Predictions of a model fitted to DFT for real and hypothetical materials (not calculations)

[ML-r2SCAN+rVV10] SrY4In5 (P4/mmm): enthalpy of formation = -0.58 eV/atom
[ML-r2SCAN+rVV10 with HSE06 band edges] VB2(10-11)/Al5C3N(0001) (remark: this method failed a lab check): ΦBn = 0.70 eV
[ML-DFT-r2SCAN] AlBaON glass (42.2 at.% Al, 3.2 at.% Ba, 31.2 at.% O and 23.5 at.% N) (remark: a learned potential made the glass): zero-frequency dielectric constant = 9.8
[an ML model of a dielectric-dependent hybrid+SOC] junction between BaTiO3 and PbZr0.75Sn0.25O3, pseudomorphic on LaScO3(001) (remark: this method failed a lab check): valence band discontinuity ΔEv (positive if higher in BaTiO3) = -0.40 eV
[ML-r2SCAN+rVV10] monoclinic Cs2GeTe2S(111) (No. 12): valence band maximum below the vacuum level = 4.36 eV
[ML-DFT-r2SCAN] rhombohedral KCu3Re6Te3S8 (No. 161), temperature: 300: r2SCAN-BTE orientationally averaged lattice thermal conductivity at room temperature in the isotopically pure limit = 0.63 W/(m·K)
[ML-r2SCAN+rVV10] monoclinic MnSbSe2Cl (No. 12): estimated bandgap energy = 1.29 eV
[ML-r2SCAN, averaged at 300 K, over all directions] cubic Na3Al3C20 (No. 223): average hole effective mass = 1.47 m0